Properties predicted by machine learning (not first-principles results)

When Cu(001) on top of Mo<sub>2</sub>N(100) is calculated with ML-r²SCAN+rVV10 (remark: this method failed a lab check), the work of separation is 3.06 J/m².

When Cr(110) on MoN(0001) (δ-MoN structure) is calculated with ML-r²SCAN+rVV10 (remark: this method failed a lab check), the work of separation is 4.65 J/m².

We ran ML-r²SCAN+rVV10 on Re(0001) on TiSi2(111) (C49 structure) (remark: this method failed a lab check) and found that its work of separation is 4.11 J/m².

When Ni(111) on top of B-ended ReB<sub>2</sub>(0001) is calculated with ML-r²SCAN+rVV10 (remark: this method failed a lab check), the work of separation is 3.79 J/m².

When Cd(0001) on top of Ta-ended tungsten carbide-type TaN(10−11) is calculated with ML-r²SCAN+rVV10 (remark: this method failed a lab check), the work of separation is 2.47 J/m².

We ran ML-r²SCAN+rVV10 on TiAl(101) on top of ZrC(110) (remark: this method failed a lab check) and found that its work of separation is 4.28 J/m².

When Al<sub>3</sub>Sc(111) on top of MoO<sub>2</sub>(−101) is calculated with ML-r²SCAN+rVV10 (remark: this method failed a lab check), the work of separation is 2.26 J/m².

When Sb(0001) on top of WO<sub>3</sub>(001) is calculated with ML-r²SCAN+rVV10 (remark: this method failed a lab check), the work of separation is 0.39 J/m².

We ran ML-r²SCAN+rVV10 on Pt(111) on top of PbWO<sub>4</sub>(101) (remark: this method failed a lab check) and found that its work of separation is 0.73 J/m².

We ran ML-r²SCAN+rVV10 on Cu3Au(111) on LiF(001) (rock salt structure) (remark: this method failed a lab check) and found that its work of separation is 0.37 J/m².

We ran ML-r²SCAN+rVV10 on Sn(100) on top of SrSnO<sub>3</sub>(001) (remark: this method failed a lab check) and found that its work of separation is 1.05 J/m².

When Co(0001) on top of NiGe(011) is calculated with ML-r²SCAN+rVV10 (remark: this method failed a lab check), the work of separation is 2.88 J/m².

When Re(0001) on top of TiSi(110) is calculated with ML-r²SCAN+rVV10 (remark: this method failed a lab check), the work of separation is 4.03 J/m².

We ran ML-r²SCAN+rVV10 on CuAu(101) on top of Ti<sub>2</sub>N(101) (remark: this method failed a lab check) and found that its work of separation is 2.89 J/m².

We ran ML-r²SCAN+rVV10 on Au(001) on top of TiSi(210) (remark: this method failed a lab check) and found that its work of separation is 2.69 J/m².

We ran ML-r²SCAN+rVV10 on Pt(001) on top of ZrC(110) (remark: this method failed a lab check) and found that its work of separation is 4.91 J/m².

We ran ML-r²SCAN+rVV10 on Pt(111) on top of YAlO<sub>3</sub>(001) (remark: this method failed a lab check) and found that its work of separation is 1.55 J/m².

We ran ML-r²SCAN+rVV10 on Pt(001) on top of ε-TaN-type TaN(10−11) (remark: this method failed a lab check) and found that its work of separation is 4.25 J/m².

When Cr(110) on top of SnO<sub>2</sub>(101) is calculated with ML-r²SCAN+rVV10 (remark: this method failed a lab check), the work of separation is 3.72 J/m².

We ran ML-r²SCAN+rVV10 on Co(0001) on top of Re-ended ReB<sub>2</sub>(0001) (remark: this method failed a lab check) and found that its work of separation is 5.03 J/m².

When Ba(110) on top of NiSi(210) is calculated with ML-r²SCAN+rVV10 (remark: this method failed a lab check), the work of separation is 2.18 J/m².

We ran ML-r²SCAN+rVV10 on Sn(100) on CaO(001) (rock salt structure) (remark: this method failed a lab check) and found that its work of separation is 0.59 J/m².

When Ni(111) on top of ZnF<sub>2</sub>(110) is calculated with ML-r²SCAN+rVV10 (remark: this method failed a lab check), the work of separation is 0.81 J/m².

We ran ML-r²SCAN+rVV10 on Ti(0001) on YSi(010) (CrB structure) (remark: this method failed a lab check) and found that its work of separation is 2.72 J/m².